These calculated values have been blurred a little, so none is exact.

Based on approximate HSE06 hybrid DFT, the migration energy barrier along the [0 0 1] direction for interstitial As diffusion in SiO2 (P3_221, α-quartz, charge state +1, unpaired electrons: 2) (remark: The lowest form's or the saddle's largest moves, in the smaller cell and then in HSE06, add up to over 0.8 Å, so HSE06's value is less sure) is estimated at 0.03 eV.
In approximate r2SCAN meta-GGA, the migration energy (Em) for three-dimensional transport associated with interstitial Cl diffusion in InP (F-43m, zinc-blende, charge state +1) is about 1.06 eV.
As for interstitial Ga diffusion in BeO (P6_3mc, wurtzite, charge state +1), the migration energy in the (0 0 1) plane with approximate HSE06 hybrid DFT comes out at 1.48 eV.
Result for interstitial W diffusion in Sc2O3 (Ia-3, bixbyite, charge state +6) (remark: r2SCAN's barrier changed by -1.05 eV from the smaller supercell to the larger, so it may not be converged in the cell's size; In r2SCAN a form with the displaced host atom further from the guest, or the host further rearranged, lies up to 1.3 eV below the lowest compact form), approximate HSE06 hybrid DFT level, migration energy (Em) for three-dimensional transport: 2.63 eV.
With approximate HSE06 hybrid DFT, the migration energy barrier along the [0 1 0] direction for interstitial Ge diffusion in InGaZnO4 (P2/m, ordered crystalline, charge state +4) (remark: In r2SCAN a form with the displaced host atom further from the guest, or the host further rearranged, lies up to 0.9 eV below the lowest compact form) is about 1.17 eV.
Question: For vacancy-assisted diffusion of substitutional Cu on Be sites in BeO (P6_3mc, wurtzite, charge state -2, unpaired electrons: 1), what is the migration energy in the (0 0 1) plane in approximate r2SCAN meta-GGA? Answer: about 2.50 eV.
Approximate r2SCAN meta-GGA migration energy (Em) for three-dimensional transport for vacancy-assisted diffusion of substitutional Se on Ge sites in Ge (Fd-3m, diamond-cubic, charge state -2): about 0.98 eV.
With the approximate r2SCAN meta-GGA functional, the migration energy (Em) for three-dimensional transport for Br migration by the interstitial mechanism in LaAlO3 (R-3c, rhombohedral, charge +1) works out to 1.2 eV.
This section concerns B migration by the interstitial mechanism in GaP (F-43m, zinc-blende, charge +1), whose migration energy (Em) for three-dimensional transport in approximate HSE06 hybrid DFT is 0.80 eV.
For interstitial Si diffusion in In2O3 (Ia-3, bixbyite, charge state +4), the approximate r2SCAN meta-GGA migration energy (Em) for three-dimensional transport is about 2.61 eV.
The short answer is that the approximate HSE06 hybrid DFT migration energy in the (0 0 1) plane for La migration by the interstitial mechanism in GaN (P63mc, wurtzite, charge +3) (remark: In r2SCAN a form with the displaced host atom further from the guest, or the host further rearranged, lies up to 0.8 eV below the lowest compact form) is about 0.55 eV.
For interstitial W diffusion in BN (F-43m, zinc-blende, charge state +2), the approximate r2SCAN meta-GGA migration energy (Em) for three-dimensional transport is 2.1 eV.
